## NaSiS2 in C2/c
ML-DFT (r2SCAN) results
predicted least direct gap with spin-orbit coupling: 2.97 eV